Estimated by a model fitted to DFT

With surrogate DFT (r2SCAN), we obtain for migration of the iron interstitial in SiC in P6_3mc (4H, 1+ charge state) a migration barrier of 2.35 eV.
Calculations on Fe_{Al}-C_{N} in wurtzite AlN in P6_3mc with ML-estimated hybrid DFT (HSE06) yield a pairing energy (C_{N}[+] + Fe_{Al}[0] ⇌ (C_{N}–Fe_{Al})[+], positive if bound) of 0.87 eV.
Calculations on Zr_{Al}-Be_{Al} in corundum (Al2O3) with ML-predicted hybrid DFT (HSE06) (remark: shallow levels aren't counted) yield a charge-state transition level (2+/+) referenced to the VBM of 0.49 eV.
Calculations on H_{i}-Ag_{Ti} in anatase TiO2 in I4_1/amd with ML-predicted hybrid DFT (HSE06) yield a pairing energy (Ag_{Ti}[0] + H_{i}[+] ⇌ (Ag_{Ti}–H_{i})[+], positive if bound) of 0.31 eV.
With ML-estimated hybrid DFT (HSE06), we obtain for Li_{i}-Na_{Si} in α-quartz SiO2 a pairing energy (neutral pair from neutral constituents, positive if bound) of 7.71 eV.
Calculations on Hf_{Zr}-C_{Zr} in monoclinic ZrO2 with surrogate hybrid DFT (HSE06) yield a pairing energy (C_{Zr}[0] + Hf_{Zr}[0] ⇌ (C_{Zr}–Hf_{Zr})[0], positive if bound) of 0.09 eV.
With ML-estimated hybrid DFT (HSE06), we obtain for Ta_{Hf}-P_{O} in hafnium oxide HfO2 in Pca2_1 (remark: shallow levels aren't counted) a charge-state transition level (5-/6-) referenced to the VBM of 5.91 eV.
With ML-predicted hybrid DFT (HSE06), we obtain for Cl on N's site next to Se on N's site in wurtzite GaN in P63mc a pairing energy (Cl_{N}[2+] + Se_{N}[+] ⇌ (Cl_{N}–Se_{N})[3+], positive if bound) of -0.81 eV.
With estimated hybrid DFT (HSE06), we obtain for N on O's site next to Se on O's site in wurtzite ZnO in P63mc a pairing energy (neutral pair from neutral constituents, positive if bound) of 0.22 eV.
Calculations on Ag on Hf's site next to W on Hf's site in HfZrO4 in Pc (an ordered alloy) with ML-hybrid DFT (HSE06) (remark: shallow levels aren't counted) yield a charge-state transition level (-/2-) referenced to the VBM of 3.62 eV.
Calculations on He migration by the interstitial mechanism in InGaZnO4 in P2/m (ordered crystalline, charge +2) with surrogate DFT (r2SCAN) yield a migration barrier of 1.17 eV.
With ML-estimated hybrid DFT (HSE06), we obtain for N_{i}-Zn_{Si} in diamond cubic Si in Fd-3m (remark: shallow levels aren't counted) a charge-state transition level (+/0) referenced to the VBM of 0.28 eV.
With ML-estimated hybrid DFT (HSE06), we obtain for V_{Be}-Si_{Be} in wurtzite BeO a pairing energy (E_F at the VBM, positive if bound) of -0.86 eV.
With ML-hybrid DFT (HSE06), we obtain for C_{O}-Al_{Ge} in alpha-quartz GeO2 in P3_121 a pairing energy (Al_{Ge}[0] + C_{O}[3+] ⇌ (Al_{Ge}–C_{O})[3+], positive if bound) of 3.47 eV.
With surrogate hybrid DFT (HSE06), we obtain for Re_{Mo}-Mg_{Mo} in 2H-MoS2 in P6_3/mmc a pairing energy (Mg_{Mo}[3-] + Re_{Mo}[0] ⇌ (Mg_{Mo}–Re_{Mo})[3-], positive if bound) of 0.66 eV.
Calculations on S on C's site next to W on C's site in C in Fd-3m with ML-hybrid DFT (HSE06) yield a pairing energy (S_{C}[2+] + W_{C}[2+] ⇌ (S_{C}–W_{C})[4+], positive if bound) of -3.73 eV.